Q: What does ML-r2SCAN + spin-orbit coupling give for Ca$_{3}$O$_{4}$Sr [R$\bar{3}$m]?
A: The spin-splitting parameter α of the valence band is 0.0000 eV Å.

Q: What does ML-r2SCAN + spin-orbit coupling give for C8H9ClN4O [P-1]?
A: The spin-splitting parameter α of the valence band is 0.0000 eV Å.

Task: estimate the ML-r2SCAN + spin-orbit coupling result for C$_{16}$H$_{15}$ClIn$_{2}$O$_{2}$S [P$\bar{1}$].
Answer: spin-splitting parameter α of the valence band 0.0000 eV Å

Task: estimate the ML-r2SCAN + spin-orbit coupling result for Sr2GeSb4S10 [P42/mbc].
Answer: spin-splitting parameter α of the valence band 0.0000 eV Å

Q: What does ML-r2SCAN + spin-orbit coupling give for LaBi5O9 [P21/m]?
A: The spin-splitting parameter α of the valence band is 0.0000 eV Å.

Task: estimate the ML-r2SCAN + spin-orbit coupling result for As$_{2}$F$_{22}$RaXe$_{5}$ [Fmmm].
Answer: spin-splitting parameter α of the valence band 0.0000 eV Å

Q: What does ML-r2SCAN + spin-orbit coupling give for H$_{10}$N$_{2}$O$_{7}$SSi$_{8}$ [P$\bar{1}$]?
A: The spin-splitting parameter α of the valence band is 0.0000 eV Å.

Q: What does ML-r2SCAN + spin-orbit coupling give for H$_{26}$C$_{5}$Se$_{2}$N$_{6}$O$_{13}$ [C2/c]?
A: The spin-splitting parameter α of the valence band is 0.0000 eV Å.

Q: What does ML-r2SCAN + spin-orbit coupling give for Sb$_{2}$Se$_{7}$Si [P$\bar{1}$]?
A: The spin-splitting parameter α of the valence band is 0.0000 eV Å.

Task: estimate the ML-r2SCAN + spin-orbit coupling result for Lu$_{4}$O$_{12}$Zr$_{3}$ [Immm].
Answer: spin-splitting parameter α of the valence band 0.0000 eV Å

Q: What does ML-r2SCAN + spin-orbit coupling give for K2GeW2Cl4O7 [Pm]?
A: The spin-splitting parameter α of the valence band is 0.0846 eV Å.

Task: estimate the ML-r2SCAN + spin-orbit coupling result for CsMg2In2Cl7 [C2/m].
Answer: spin-splitting parameter α of the valence band 0.0000 eV Å

Task: estimate the ML-r2SCAN + spin-orbit coupling result for GePb$_{2}$Se$_{3}$ [Pm].
Answer: spin-splitting parameter α of the valence band 0.7097 eV Å

Task: estimate the ML-r2SCAN + spin-orbit coupling result for BaGa4As2O12 [C2/m].
Answer: spin-splitting parameter α of the valence band 0.0000 eV Å

Q: What does ML-r2SCAN + spin-orbit coupling give for RbScMgSe3 [P21/m]?
A: The spin-splitting parameter α of the valence band is 0.0000 eV Å.

Task: estimate the ML-r2SCAN + spin-orbit coupling result for Ag$_{3}$LaSe$_{2}$SnTe$_{3}$ [Cmm2].
Answer: spin-splitting parameter α of the valence band 0.5459 eV Å